Machine-learning estimates, not calculations

film of CuAlS₂(101) [I-42d] on Bi₂Al₄O₉(100) [Pbam] / ML-predicted r²SCAN+rVV10 / interface separation energy: 0.48 J/m²
I4/mmm WSi2(001) on Pm-3m LaPb3(110) / ML-predicted r²SCAN+rVV10 / interface separation energy: 1.93 J/m²
film of Co₂MnSi(111) [Fm-3m] on PrSF(001) [P4/nmm] / ML-predicted r²SCAN+rVV10 (remark: this method failed a lab check: work of separation) / interface separation energy: 1.95 J/m²
film of MnPt(110) [P4/mmm] on ZrMo₂(111) [Fd-3m] / ML-predicted r²SCAN+rVV10 / interface separation energy: 4.43 J/m²
film of DyNiSb(110) [F-43m] on GeS(100) [Pnma] / ML-predicted r²SCAN+rVV10 / interface separation energy: 1.07 J/m²
R-3m SrZrN2(10-14) on Ibam Ba2ZnSb2(010) / ML-predicted r²SCAN+rVV10 / interface separation energy: 0.77 J/m²
film of CuSe₂(010) [Pnnm] on BaSnO₃(110) [Pm-3m] / ML-predicted r²SCAN+rVV10 (remark: this method failed a lab check: work of separation) / interface separation energy: 0.65 J/m²
film of MgCu₂(111) [Fd-3m] on Ir(100) [Fm-3m] / ML-predicted r²SCAN+rVV10 / interface separation energy: 4.76 J/m²
film of PtSb(10-11) [P6₃/mmc] on TiN(100) [Fm-3m] / ML-predicted r²SCAN+rVV10 / interface separation energy: 1.94 J/m²
Cmmm Ta5B6(010) on 4H SiC(10-10) / ML-predicted r²SCAN+rVV10 (remark: this method failed a lab check: work of separation) / interface separation energy: 3.68 J/m²
film of NbN(100) [Fm-3m] on NdTe(100) [Fm-3m] / ML-predicted r²SCAN+rVV10 / interface separation energy: 1.32 J/m²
film of CaBr₂(010) [Pnnm] on BAsO₄(100) [I-4] / ML-predicted r²SCAN+rVV10 / interface separation energy: 0.64 J/m²